Machine-learning estimates, not calculations

{"formula": "monoclinic HfO2", "case": "C–Si defect pair (CHf–SiHf)", "xc": "ML-estimated HSE06 hybrid DFT", "binding energy for neutral pair from neutral constituents (positive = bound) [eV]": 1.17}